Machine-learning estimates (not calculations):

With ML-r²SCAN+U and HSE06, we obtain for CaMn8Ni3F24 in #6 a strongest infrared line of 356 cm-1.
With ML-r²SCAN+U and HSE06, we obtain for InCr3(GaO3)4 in #155 a strongest infrared line of 482 cm-1.
With ML-r²SCAN+rVV10 and r²SCAN, we obtain for Cs2AlBi2 in #63 a strongest infrared line of 266 cm-1.
Calculations on Ag2NiZr2F14 in #12 with ML-r²SCAN and HSE06 yield a strongest infrared line of 480 cm-1.
Calculations on BaMgAl4O8 in #44 with ML-DFT-r2SCAN yield a strongest infrared line of 766 cm-1.
With ML-DFT-r2SCAN, we obtain for SrCaAl4O8 in Imm2 a strongest infrared line of 798 cm-1.
Calculations on Y2MgPtO6 in #14 with ML-DFT-r2SCAN yield a strongest infrared line of 494 cm-1.
Calculations on CCPS in #13 with ML-r²SCAN+rVV10 and PBEsol+U yield a strongest infrared line of 566 cm-1.
Calculations on Rb2HgSiTe4 in #121 with ML-r²SCAN+rVV10 and r²SCAN yield a strongest infrared line of 320 cm-1.
With ML-r²SCAN and HSE06, we obtain for Ca3Cu2O4F2 in #139 a strongest infrared line of 481 cm-1.
Calculations on Fr2KYF6 in Fm-3m with ML-DFT-r2SCAN yield a strongest infrared line of 398 cm-1.
Calculations on CaSb2O4 in #12 with ML-r²SCAN+rVV10 and r²SCAN yield a strongest infrared line of 299 cm-1.
With ML-DFT-r2SCAN, we obtain for LaYB2O6 in #44 a strongest infrared line of 1287 cm-1.
With ML-DFT-r2SCAN, we obtain for BiBF6 in #148 a strongest infrared line of 941 cm-1.
With ML-r²SCAN+U and HSE06, we obtain for β-cobalt(II) sulfate a strongest infrared line of 1050 cm-1.
With ML-r²SCAN+U and HSE06, we obtain for strontium sulfate in #62 a strongest infrared line of 1094 cm-1.
With ML-DFT-r2SCAN, we obtain for La2Hf2O5Te2 in I4/mmm a strongest infrared line of 390 cm-1.
Calculations on BaNi4O5 in P-1 with ML-r²SCAN+U and HSE06 yield a strongest infrared line of 437 cm-1.
With ML-r²SCAN+rVV10 and r²SCAN, we obtain for lanthanum sesquitelluride in #11 a strongest infrared line of 122 cm-1.
Calculations on LaSi3C3N in #6 with ML-DFT-r2SCAN yield a strongest infrared line of 762 cm-1.
Calculations on Bi2SeS2 in R-3m with ML-r²SCAN+rVV10 and r²SCAN yield a strongest infrared line of 89 cm-1.
With ML-DFT-r2SCAN, we obtain for LiGa3Te5 in #198 a strongest infrared line of 240 cm-1.
With ML-r²SCAN+rVV10 and PBEsol+U, we obtain for MnSbSe2I in #62 a strongest infrared line of 109 cm-1.
With ML-DFT-r2SCAN, we obtain for Rb2CaO2 in #60 a strongest infrared line of 347 cm-1.